{"compound": "rhombohedral MoS₂(0001)/tetragonal CsAgO(110)", "method": "ML-r2SCAN+rVV10", "remark": "this method failed a lab check", "work of separation (WoS) [J/m^2]": 0.29}
{"compound": "half-Heusler ZrCoBi(110)/NaTl-type LiGa(110)", "method": "ML-r2SCAN+rVV10", "remark": "this method failed a lab check", "work of separation (WoS) [J/m^2]": 2.51}
{"compound": "hexagonal TaSi₂(0001)/SnSe(010) [Cmcm]", "method": "ML-r2SCAN+rVV10", "remark": "this method failed a lab check", "work of separation (WoS) [J/m^2]": 1.19}
{"compound": "tetragonal Ca₄Sb₂O(001)/orthorhombic ZnSiN₂(010)", "method": "ML-r2SCAN+rVV10", "remark": "this method failed a lab check", "work of separation (WoS) [J/m^2]": 1.10}
{"compound": "I4/mmm Mn2Au(001) on Pm-3m NbIr3(110), fit 3", "method": "ML-r2SCAN+rVV10", "remark": "this method failed a lab check", "work of separation (WoS) [J/m^2]": 4.69}
{"compound": "C2/m As2Te3(201) on Immm K2PtS2(011), fit 2", "method": "ML-r2SCAN+rVV10", "remark": "this method failed a lab check", "work of separation (WoS) [J/m^2]": 0.28}
{"compound": "cubic CaSe(100)/B1 NaI(100)", "method": "ML-r2SCAN+rVV10", "remark": "this method failed a lab check", "work of separation (WoS) [J/m^2]": 0.43}
{"compound": "cubic Rb₂O(111)/trigonal La₂O₃(0001)", "method": "ML-r2SCAN+rVV10", "remark": "this method failed a lab check", "work of separation (WoS) [J/m^2]": 0.25}
{"compound": "hexagonal Hf(0001)/hexagonal BN(0001)", "method": "ML-r2SCAN+rVV10", "remark": "this method failed a lab check", "work of separation (WoS) [J/m^2]": 0.79}
{"compound": "Pm-3m PrMg(100) on P63mc Ru7B3(0001)", "method": "ML-r2SCAN+rVV10", "remark": "this method failed a lab check", "work of separation (WoS) [J/m^2]": 4.12}
{"compound": "trigonal CaMg₂As₂(0001)/rhombohedral HgIn(011̄2)", "method": "ML-r2SCAN+rVV10", "remark": "this method failed a lab check", "work of separation (WoS) [J/m^2]": 0.86}
{"compound": "defect chalcopyrite ZnAl₂Se₄(100)/hexagonal WSe₂(0001)", "method": "ML-r2SCAN+rVV10", "remark": "this method failed a lab check", "work of separation (WoS) [J/m^2]": 0.13}
{"compound": "hexagonal Mg(101̄0)/tetragonal SnO₂(100)", "method": "ML-r2SCAN+rVV10", "remark": "this method failed a lab check", "work of separation (WoS) [J/m^2]": 3.02}
{"compound": "orthorhombic CoAsS(010)/tetragonal CdSiAs₂(110)", "method": "ML-r2SCAN+rVV10", "remark": "this method failed a lab check", "work of separation (WoS) [J/m^2]": 1.01}
{"compound": "cubic VN(100)/Rb₂ZrH₆(111) [Fm3̄m]", "method": "ML-r2SCAN+rVV10", "remark": "this method failed a lab check", "work of separation (WoS) [J/m^2]": 0.57}
{"compound": "tetragonal Sm₂O₂Te(102)/monoclinic CuAl(101̄), fit 4", "method": "ML-r2SCAN+rVV10", "remark": "this method failed a lab check", "work of separation (WoS) [J/m^2]": 1.36}
{"compound": "cubic Nb₃Pt(110)/rhombohedral BaSnF₆(112̄0)", "method": "ML-r2SCAN+rVV10", "remark": "this method failed a lab check", "work of separation (WoS) [J/m^2]": 2.32}
{"compound": "P4/nmm TaMoN(001) on Fm-3m NbC(100)", "method": "ML-r2SCAN+rVV10", "remark": "this method failed a lab check", "work of separation (WoS) [J/m^2]": 2.84}
{"compound": "orthorhombic NiSi(001)/hexagonal Tm(0001)", "method": "ML-r2SCAN+rVV10", "remark": "this method failed a lab check", "work of separation (WoS) [J/m^2]": 3.85}
{"compound": "C2/m Nb2Se(001) on R-3m AgScO2(0001)", "method": "ML-r2SCAN+rVV10", "remark": "this method failed a lab check", "work of separation (WoS) [J/m^2]": 1.54}
{"compound": "triclinic Nb₂Se₉(001)/cubic AlAs(100), fit 2", "method": "ML-r2SCAN+rVV10", "remark": "this method failed a lab check", "work of separation (WoS) [J/m^2]": 1.13}
{"compound": "Fm-3m CaF2(110) on I41/amd Mo2N(001)", "method": "ML-r2SCAN+rVV10", "remark": "this method failed a lab check", "work of separation (WoS) [J/m^2]": 0.99}
{"compound": "cubic Cu₃TaS₄(110)/orthorhombic SrGd₂O₄(001)", "method": "ML-r2SCAN+rVV10", "remark": "this method failed a lab check", "work of separation (WoS) [J/m^2]": 0.98}
{"compound": "hexagonal WC(101̄0)/orthorhombic InVO₄(010), fit 2", "method": "ML-r2SCAN+rVV10", "remark": "this method failed a lab check", "work of separation (WoS) [J/m^2]": 1.16}
{"compound": "monoclinic BiSe₂(100)/trigonal SiO₂(101̄1), fit 2", "method": "ML-r2SCAN+rVV10", "remark": "this method failed a lab check", "work of separation (WoS) [J/m^2]": 1.47}
{"compound": "L21 Co₂FeGa(100)/orthorhombic Si₂CN₄(100)", "method": "ML-r2SCAN+rVV10", "remark": "this method failed a lab check", "work of separation (WoS) [J/m^2]": 2.01}
{"compound": "cubic LaSb(100)/cubic LaZn(110)", "method": "ML-r2SCAN+rVV10", "remark": "this method failed a lab check", "work of separation (WoS) [J/m^2]": 1.32}
{"compound": "orthorhombic Cu₃Ge(001)/hexagonal TiB₂(101̄1)", "method": "ML-r2SCAN+rVV10", "remark": "this method failed a lab check", "work of separation (WoS) [J/m^2]": 2.72}
{"compound": "P21/m HfTe3(001) on R-3m KNdTe2(10-14)", "method": "ML-r2SCAN+rVV10", "remark": "this method failed a lab check", "work of separation (WoS) [J/m^2]": 0.33}
{"compound": "Imma Zn2SnO4(001) [spinel (100)] on Pm-3m CsPbF3(100)", "method": "ML-r2SCAN+rVV10", "remark": "this method failed a lab check", "work of separation (WoS) [J/m^2]": 1.01}
{"compound": "cubic NiAl(111)/cubic CrN(100)", "method": "ML-r2SCAN+rVV10", "remark": "this method failed a lab check", "work of separation (WoS) [J/m^2]": 2.61}
{"compound": "cubic HfN(100)/perovskite CaSnO₃(010)", "method": "ML-r2SCAN+rVV10", "remark": "this method failed a lab check", "work of separation (WoS) [J/m^2]": 3.48}